Output of a DFT surrogate for real and hypothetical materials.

Q: What does ML-r2SCAN give for ZrGe2 on Ga2AsSb(110)?
A: The interface energy is 0.61 J/m².

Q: What does ML-r2SCAN give for the NbB–ZnS(001) interface?
A: The interface energy is 1.29 J/m².

Q: What does ML-r2SCAN give for the VPt2–ZnS(110) interface?
A: The interface energy is 1.48 J/m².

Task: estimate the ML-r2SCAN result for the Sn4As3–AlP(001) interface.
Answer: interface energy 0.73 J/m²

Task: estimate the ML-r2SCAN result for the Ir2Si–SiGe(110) interface.
Answer: interface energy 0.08 J/m²

Task: estimate the ML-r2SCAN result for the Zn–diamond(110) interface.
Answer: interface energy 3.83 J/m²

Q: What does ML-r2SCAN give for the Ti2Pd3–AlN(0001) interface?
A: The interface energy is 1.93 J/m².

Q: What does ML-r2SCAN give for the Ni2Ge–AlGaN2(000-1) interface?
A: The interface energy is 2.14 J/m².

Q: What does ML-r2SCAN give for Au on AlN(0001)?
A: The interface energy is 1.80 J/m².

Task: estimate the ML-r2SCAN result for the W5Si3–InP(110) interface.
Answer: interface energy 1.51 J/m²

Task: estimate the ML-r2SCAN result for Sc5Si3 on GaP(001).
Answer: interface energy -0.45 J/m²

Q: What does ML-r2SCAN give for Li on ZnO(0001)?
A: The interface energy is -6.66 J/m².

Task: estimate the ML-r2SCAN result for Ta3B4 on BeTe(001).
Answer: interface energy 1.92 J/m²

Task: estimate the ML-r2SCAN result for the AuGa2–Si(100) interface, with Te segregation.
Answer: interface energy 0.80 J/m²

Q: What does ML-r2SCAN give for the VIr–O-terminated diamond(111) interface?
A: The interface energy is -3.94 J/m².

Task: estimate the ML-r2SCAN result for the Pd3P–O-terminated diamond(100) interface.
Answer: interface energy -0.62 J/m²

Q: What does ML-r2SCAN give for the NiP–Ga2AsP(110) interface?
A: The interface energy is 1.16 J/m².

Q: What does ML-r2SCAN give for the Bi–c-BN(001) interface?
A: The interface energy is 4.93 J/m².

Task: estimate the ML-r2SCAN result for TiGe2 on CdZnTe2(001).
Answer: interface energy 0.90 J/m²

Q: What does ML-r2SCAN give for TaN on AlGaN2(0001)?
A: The interface energy is -1.09 J/m².

Task: estimate the ML-r2SCAN result for the NiSi–Ge(100) interface.
Answer: interface energy 1.28 J/m²

Task: estimate the ML-r2SCAN result for Gd3Si5 on ZnTe(110).
Answer: interface energy -0.10 J/m²

Q: What does ML-r2SCAN give for the ZrAs–Cd2SeTe(001) interface?
A: The interface energy is 0.19 J/m².

Task: estimate the ML-r2SCAN result for the Ta2Co–O-terminated diamond(111) interface.
Answer: interface energy -4.77 J/m²

Task: estimate the ML-r2SCAN result for the NbSn2–Si(100) interface, with P segregation.
Answer: interface energy 0.89 J/m²

Task: estimate the ML-r2SCAN result for the YSi–H-terminated diamond(100) interface.
Answer: interface energy 1.39 J/m²

Task: estimate the ML-r2SCAN result for the YSe–ZnO(0001) interface.
Answer: interface energy -3.12 J/m²

Task: estimate the ML-r2SCAN result for the Nb6C5–GaSb(110) interface.
Answer: interface energy 1.23 J/m²

Q: What does ML-r2SCAN give for the WSi2–F-terminated diamond(110) interface?
A: The interface energy is -2.50 J/m².

Task: estimate the ML-r2SCAN result for the TiCr2–H-terminated diamond(110) interface.
Answer: interface energy 1.77 J/m²

Task: estimate the ML-r2SCAN result for the ScIn3–AlGaAs2(001) interface.
Answer: interface energy 0.23 J/m²

Task: estimate the ML-r2SCAN result for AuGa2 on Si(110), with segregated Ge.
Answer: interface energy 0.79 J/m²